Formula	Space group	System	Functional	Remark	Result
monolayer WSSe (Se side down) on Ag(111)	-	-	ML-r2SCAN+rVV10	-	rigid work of separation 0.61 J/m^2
Rb2LaLuTl4Cl12	P21/c, No. 14	neutral Tl-site vacancy (V_Tl), Tl-rich	ML-r2SCAN+rVV10	-	ΔEf 2.99 eV
crystalline Cr3Sr/HfSiO4, interfacial oxygen 7 nm⁻²	-	-	ML-DFT-r2SCAN	a learned potential made the glass	unrelaxed work of adhesion 2.02 J/m^2
largely disordered Ir3La/HfO2	-	-	ML-DFT-r2SCAN	a learned potential made the glass; this method failed a lab check	Φm,eff 3.97 eV